Au(111) coating on LaOBr(001)
functional: ML-r2SCAN+rVV10 with HSE06 band edges
Ec − EF at the interface: 2.13 eV